Estimates for ideal, clean interfaces

R-3m SrZrN2(10-14) on I41/a BaAu2O4(110) by ML-r²SCAN+rVV10 → work of separation per unit area 1.97 J m-2
VH<sub>2</sub>(111) [Fm-3m] on a TlAgTe(101) [Pnma] substrate by ML-r²SCAN+rVV10 (remark: this method failed a lab check: work of separation) → work of separation per unit area 0.61 J m-2
TiN(100) [Fm-3m] on a TbZn(110) [Pm-3m] substrate by ML-r²SCAN+rVV10 → work of separation per unit area 2.03 J m-2
Ca<sub>3</sub>Ti<sub>2</sub>O<sub>7</sub>(110) [Cmc2<sub>1</sub>] on a Li<sub>2</sub>O(111) [Fm-3m] substrate by ML-r²SCAN+rVV10 → work of separation per unit area 0.82 J m-2
C2/m Nb2Se(001) on Fm-3m Ni(111) by ML-r²SCAN+rVV10 → work of separation per unit area 2.48 J m-2
Ir(100) [Fm-3m] on a Hf<sub>5</sub>Si<sub>3</sub>(0001) [P6<sub>3</sub>/mcm] substrate by ML-r²SCAN+rVV10 → work of separation per unit area 5.43 J m-2
Pt(111) in contact with K-ended cubic perovskite-structured KMgF<sub>3</sub>(001) by ML-r²SCAN+rVV10 (remark: this method failed a lab check: a work of adhesion's change between two substrates) → interface separation energy 0.38 J m-2
ZnIn<sub>2</sub>Se<sub>4</sub>(001) [I-4] on a Cu<sub>3</sub>TaTe<sub>4</sub>(100) [P-43m] substrate by ML-r²SCAN+rVV10 → work of separation per unit area 1.1 J m-2
TaB(001) [Cmcm] on a SiTe<sub>2</sub>(01-11) [P-3m1] substrate by ML-r²SCAN+rVV10 → work of separation per unit area 2.64 J m-2
ThTe(110) [Pm-3m] on a RuO<sub>2</sub>(100) [P4<sub>2</sub>/mnm] substrate by ML-r²SCAN+rVV10 → work of separation per unit area 4.84 J m-2
MoO<sub>2</sub>(010) [P2<sub>1</sub>/c] on a CuS(0001) [P6<sub>3</sub>/mmc] substrate by ML-r²SCAN+rVV10 → work of separation per unit area 0.76 J m-2
Fm-3m K2O(110) on Cmcm Gd3NbO7(100) by ML-r²SCAN+rVV10 → work of separation per unit area 2.02 J m-2
IrGe<sub>4</sub>(10-10) [P3<sub>1</sub>21] on a HfTe<sub>3</sub>(001) [P2<sub>1</sub>/m] substrate by ML-r²SCAN+rVV10 → work of separation per unit area 0.92 J m-2
Pt(111) [Fm-3m] on a BaMoO<sub>3</sub>(100) [Pm-3m] substrate by ML-r²SCAN+rVV10 → work of separation per unit area 2.11 J m-2
R-3m B13C2(01-15) on P63/mmc Ti(10-10) by ML-r²SCAN+rVV10 → work of separation per unit area 6.19 J m-2
P42/mnm CoGa3(111) on Pnma GeSe(100) by ML-r²SCAN+rVV10 (remark: this method failed a lab check: work of separation) → work of separation per unit area 0.89 J m-2